Compound  Method  Remark  Schottky barrier to the conduction band [eV]
O-terminated diamond(001) with a rhodium monoarsenide overlayer  ML-r²SCAN with HSE06 band edges  this method failed a lab check  2.91
c-BN(001) with a TiCu2Al overlayer  ML-r²SCAN with HSE06 band edges  this method failed a lab check  3.09
silicon(001) with a Sc5Si3 overlayer, with interfacial Be  ML-r²SCAN with HSE06 band edges  this method failed a lab check  0.21
indium phosphide (001) with a Zr2Ga overlayer  ML-r²SCAN with HSE06 band edges  this method failed a lab check  0.29
Gd on 3C-SiC(110)  ML-r²SCAN with HSE06 band edges  this method failed a lab check; 4f levels left out  0.66
WB on GaP(001)  ML-r²SCAN with HSE06 band edges  this method failed a lab check  1.21
Ga2AsSb(001) with a TiCu2Al overlayer  ML-r²SCAN with HSE06 band edges  this method failed a lab check  -0.05
H-terminated diamond(001) with a Hf3Si2 overlayer  ML-r²SCAN with HSE06 band edges  this method failed a lab check  4.85